Properties predicted by machine learning for materials that may not exist (not first-principles results):

compound  symmetry  system  functional  heat of solution with respect to the pure elemental solute [eV]
Ag (elemental silver)  P6₃/mmc, #194  dilute limit of Al doping  ML-DFT (r2SCAN)  -0.16